Estimated by a model fitted to DFT

When interstitial Mn diffusion in hexagonal SiC (silicon carbide) in P6<sub>3</sub>mc, no. 186 (4H, charge state +2) is calculated with estimated r²SCAN, the migration barrier is 2.9 eV.